These notes report only estimates from a machine-learned model of what the named methods would give, not calculations or measurements. Some random noise has been added.

In ML-HSE06, the binding energy (separated minus paired, all defects neutral) associated with H on the S sublattice adjacent to Fe occupying one Zn site in zinc-blende ZnS is about 2.3 eV.
Our ML-HSE06 estimate of the defect-defect binding energy for an extra Fe atom between lattice sites and interstitial B side by side in zinc-blende AlAs (remark: all defects neutral) is 3.5 eV.
Using ML-HSE06, we find that the total complex binding energy (summed formation energies of the neutral constituents minus that of the neutral cluster) for a vacancy whose nearest neighbours include two Ge and two N in silicon is 6.2 eV.
At the ML-HSE06 level, the pair binding energy (neutral charge states, negative if unbound) for anatase TiO2 containing one Ba atom in place of a host Ti atom and the Si-on-O substitution as nearest neighbours is 2.8 eV.
If you need the dopant segregation energy for S on the Si sublattice in the interfacial region of ZrRh3/Si(001) (remark: an idealized interface), ML-r2SCAN gives -2.6 eV.
If you need the energy of segregation (dopant at the optimal interface site minus dopant in the semiconductor) for Be at a site normally held by Si placed at the Ta2B-on-Si(001) interface (remark: an idealized interface), ML-r2SCAN gives -2.33 eV.
